Surrogate-model predictions

1. 4H-CSi, O-Li pair (O_C–Li_i): estimated HSE binding energy for neutral pair from neutral constituents (positive means attraction) 1.43 eV
2. diamond cubic Si (Fd-3m), interstitial O next to interstitial vanadium (V, which isn't a vacancy): estimated HSE binding energy for (O_i–vanadium_i)^+ from O_i^0 + vanadium_i^+ (positive means attraction) 0.79 eV
3. wurtzite GaN (P63mc), interstitial Be next to interstitial Be: ML-predicted HSE binding energy for neutral pair from neutral constituents (positive means attraction) -0.05 eV
4. alpha-Al2O3, Sn-Zn pair (Sn_Al–Zn_Al): ML-estimated HSE binding energy for (Sn_Al–Zn_Al)^2- from Sn_Al^- + Zn_Al^- (positive means attraction) -0.3 eV
5. A-La2O3, C-F pair (C_O–F_O): ML-predicted HSE binding energy for Fermi level at the conduction band minimum (positive means attraction) 0.15 eV
6. sphalerite TeZn, Al-Hf pair (Al_Zn–Hf_Zn): surrogate HSE binding energy for neutral pair from neutral constituents (positive means attraction) 0.15 eV
7. α-quartz O2Si, Al-Ca pair (Al_Si–Ca_Si): ML-predicted HSE binding energy for (Al_Si–Ca_Si)^0 from Al_Si^0 + Ca_Si^0 (positive means attraction) 1.92 eV
8. HfO4Si (I41/amd, #141), Ge-Ta pair (Ge_Si–Ta_Hf): ML-predicted HSE binding energy for neutral pair from neutral constituents (positive means attraction) 0.11 eV
9. GaInO4Zn (P2/m, #10), Nb-W pair (Nb_Zn–W_In), an ordered alloy: ML-HSE binding energy for (Nb_Zn–W_In)^2+ from Nb_Zn^+ + W_In^+ (positive means attraction) -0.15 eV
10. ZB AsGa, F-Se pair (F_As–Se_As): ML-HSE binding energy for Fermi level at the valence band maximum (positive means attraction) -0.37 eV
11. h-BN (P63/mmc, #194), F-Na pair (F_N–Na_i): ML-estimated HSE binding energy for (F_N–Na_i)^3+ from F_N^2+ + Na_i^+ (positive means attraction) -2.07 eV
12. monoclinic HfO2, Al-N pair (Al_Hf–N_i): estimated HSE binding energy for (Al_Hf–N_i)^2- from Al_Hf^- + N_i^- (positive means attraction) 0.33 eV
13. diamond (C), O-Co pair (O_C–Co_i): ML-estimated HSE binding energy for (O_C–Co_i)^- from O_C^- + Co_i^0 (positive means attraction) 4.75 eV
14. zinc-blende SiGe (F-43m), S on Ge's site next to interstitial Mn, an ordered alloy: ML-predicted HSE binding energy for (S_Ge–Mn_i)^0 from S_Ge^0 + Mn_i^0 (positive means attraction) 1.13 eV
15. 2H-MoS2 (P63/mmc), Cu on Mo's site next to Se on S's site: estimated HSE binding energy for (Cu_Mo–Se_S)^3- from Cu_Mo^3- + Se_S^0 (positive means attraction) -0.03 eV
16. wurtzite AlN, La-Si pair (La_Al–Si_Al): estimated HSE binding energy for (La_Al–Si_Al)^- from La_Al^0 + Si_Al^- (positive means attraction) 0.63 eV
17. cuprite (Cu2O), Mo-Y pair (Mo_Cu–Y_Cu): ML-estimated HSE binding energy for (Mo_Cu–Y_Cu)^3+ from Mo_Cu^+ + Y_Cu^2+ (positive means attraction) -0.79 eV
18. B4 OZn, Na-Na pair (Na_Zn–Na_Zn): ML-HSE binding energy for Fermi level at the valence band maximum (positive means attraction) -0.07 eV
19. diamond-cubic Ge (Fd-3m), C on Ge's site next to interstitial Co: ML-predicted HSE binding energy for (C_Ge–Co_i)^+ from C_Ge^0 + Co_i^+ (positive means attraction) -0.01 eV
20. bixbyite In2O3, As-O pair (As_O–O_i): ML-estimated HSE binding energy for Fermi level at the host's own trapped hole's level (positive means attraction) 0.37 eV
21. 2H-Se2W, H-Ni pair (H_i–Ni_i): ML-HSE binding energy for (H_i–Ni_i)^2+ from H_i^+ + Ni_i^+ (positive means attraction) -0.46 eV
22. rutile O2Sn (P42/mnm, #136), Ga-Ge pair (Ga_Sn–Ge_Sn): surrogate HSE binding energy for Fermi level at the conduction band minimum (positive means attraction) 0 eV
23. rutile GeO2 (P42/mnm, #136), Ga-Ga pair (Ga_Ge–Ga_Ge): ML-estimated HSE binding energy for Fermi level at the valence band maximum (positive means attraction) 0.65 eV
24. MgO (Fm-3m, #225), Ba-Sc pair (Ba_Mg–Sc_Mg): surrogate HSE binding energy for neutral pair from neutral constituents (positive means attraction) 0.12 eV